Estimates for ideal, clean interfaces

Compound	Method	Remark	Interfacial work of separation [J/m2]
hexagonal GdInO3 (10-10) grown on tetragonal NiF2 (110)	estimated r²SCAN+rVV10	-	1.3
hexagonal Ti2AlC (0001) grown on M-GdNbO4 (110)	estimated r²SCAN+rVV10	this method failed a lab check: work of separation	2.3
cubic LaMg2 (100) grown on B2 NdZn (111)	estimated r²SCAN+rVV10	-	2.1
Pa-3 SrN2O6(100) on P4/nmm WO3(001)	estimated r²SCAN+rVV10	-	0.7
rhombohedral Bi (0001) grown on hexagonal SrPd5 (0001)	estimated r²SCAN+rVV10	-	2.2
α-Ga (100) grown on rhombohedral MoB2 (10-14)	estimated r²SCAN+rVV10	-	2.2
I4/mcm Mo2B(101) on Pm-3m TiRe(110)	estimated r²SCAN+rVV10	-	5.6
Fm-3m BaF2(110) on P63/mmc K3Bi(0001)	estimated r²SCAN+rVV10	-	0.4
cubic ScPt3 (100) grown on trigonal CaI2 (0001)	estimated r²SCAN+rVV10	this method failed a lab check: work of separation	0.5
face-centered cubic Au (111) grown on cubic CeO2 (110)	estimated r²SCAN+rVV10	this method failed a lab check: work of separation	0.8
orthorhombic BaPdS2 (010) grown on rhombohedral B (10-11)	estimated r²SCAN+rVV10	-	1.3
β-Co (110) grown on tetragonal Ta5Si3 (110)	estimated r²SCAN+rVV10	-	5.1